Estimated by a model fitted to DFT

| formula | space group | system | functional | remark | result |
|---|---|---|---|---|---|
| InP | - | +3 state of the interstitial Al atom, zinc-blende | ML-estimated HSE06 | - | migration barrier 1.46 eV |
| alpha-quartz SiO2 | P3221 | complex of the O vacancy and an extra, interstitial Cr atom | ML-predicted HSE06 | - | binding energy for v_O(0) + Cr_i(+2) → v_O–Cr_i(+2) 1.22 eV |
| HfO2 | Pca21 | interstitial Ni next to interstitial vanadium (V, which isn't a vacancy) | ML-DFT-HSE06 | - | association energy (energy cost of separating the pair) for Ni_i′′ + vanadium_i′ -> (Ni_i–vanadium_i)′′′ 0.66 eV |
| α-Al2O3 | - | Br occupying one O site and one Zn atom in place of a host Al atom side by side | ML-estimated HSE06 | shallow levels aren't counted | 0/-2 level relative to the VBM 7.84 eV |
| 4H-SiC | - | Lu substituting for Si paired with the Si vacancy at nearest-neighbour distance | ML-HSE06 | shallow levels aren't counted | ε(0/-1) − E_V 1.26 eV |
| LiTaO3 | - | interstitial Sb in charge state +3, rhombohedral | estimated r2SCAN | - | migration barrier 2.03 eV |
| cubic BN | - | nearest-neighbor pair of O in place of one N atom and a F atom occupying a N site | estimated HSE06 | shallow levels aren't counted | transition level above valence band (+2/+1) 2.73 eV |
| HfSiO4 | I41/amd | migration of interstitial Mn, zircon-type, charge +3 | ML-predicted HSE06 | - | kinetic barrier to long-range diffusion 0.64 eV |
| rutile TiO2 | P42/mnm | S occupying one O site as a nearest neighbour of Fe on the Ti sublattice | ML-estimated HSE06 | shallow levels aren't counted | +6/+5 thermodynamic level below the CBM 2.58 eV |
| bixbyite In2O3 | Ia-3 | Ta on In's site next to interstitial Mn | surrogate HSE06 | - | complex binding energy with E_F at mid-gap -1.29 eV |
| monoclinic ZrO2 | - | In on Zr's site next to Y on Zr's site | ML-HSE06 | - | fixed-charge binding energy (q = -2) -0.12 eV |
| sinoite (Si2N2O) | - | Ga_O-H_i complex | surrogate HSE06 | shallow levels aren't counted | +2/+1 thermodynamic level (from VBM) 1.42 eV |